Surrogate-model predictions for materials that may not exist.

rhombohedral Ti2ZrN3 in R3m was studied in ML-r²SCAN, quasi-harmonic to first order, where its r²SCAN orientation-averaged coefficient of linear thermal expansion at 300 K equals 8 ppm/°C. Within ML-r²SCAN+rVV10, Bi and Sn on each other's sites in Bi2Sn2Te5 in R3m (charge: 0) is found to have a ΔE for site exchange of a nearby atom pair of -0.2 eV. Within ML-r²SCAN+rVV10, amorphous W80Hf20 oxide (remark: a learned potential made the glass) is found to have an E of 43 GPa. Sc and Y on each other's sites in Y7ScO12 in C2/c (charge: 0) was studied in ML-r²SCAN, where its ΔE for site exchange of a nearby atom pair equals 0.0 eV. Within ML-r²SCAN+rVV10, AgCl (111) deposited on CaHCl (001) (remark: this method failed a lab check) is found to have a work of separation W_sep of 0.5 J/m^2. Within ML-r²SCAN+rVV10, monoclinic PbSnP4N8 in Cm is found to have a valence-band hole effective mass of 1.9 m₀. Within ML-r²SCAN+rVV10 with HSE06 band edges, In_{P} in triclinic elemental phosphorus in P-1 (remark: further charges may be stable) is found to have an E(+/0) - E_VBM of 0.5 eV. Within ML-r²SCAN, monoclinic BeFeSiN3 in Cc (remark: without LO-TO splitting) is found to have a highest Γ-point phonon frequency of 933 1/cm. Within ML-r²SCAN+rVV10, amorphous MgAsTe (atomic ratio Mg:As:Te = 17:33:50) (remark: a learned potential made the glass) is found to have a volumetric mass density of 5.0 g cm⁻³. Within ML-r²SCAN, trigonal Sr3Y3Ag8Sn6Pd4 in P-3m1 is found to have an E_f of -0.6 eV atom⁻¹. FeVB glass (atomic ratio Fe:V:B = 67:9:24) was studied in ML-r²SCAN (remark: a learned potential made the glass), where its volumetric mass density equals 7.2 g cm⁻³. Within ML-r²SCAN+rVV10 with HSE06 band edges, Pd (110)/single-layer PdSe2 (remark: this method failed a lab check) is found to have an Ec − EF at the interface of 1.1 eV. Pt3Sn (111) on top of LiCl (110) was studied in ML-r²SCAN+rVV10 with HSE06 band edges, where its Ec − EF at the interface equals 4.5 eV. Ge/Ru site exchange in orthorhombic CaRuGe3 in Cmmm (charge: 0) was studied in ML-r²SCAN, where its ΔE for site exchange of a nearby atom pair equals 1.6 eV. a (100)-oriented tetragonal CeCu2Sn2 surface in P4/nmm was studied in ML-r²SCAN, where its work function φ equals 4.1 eV. Within ML-r²SCAN+rVV10, monoclinic MnOS4 in C2/c is found to have a B0 of 24 GPa.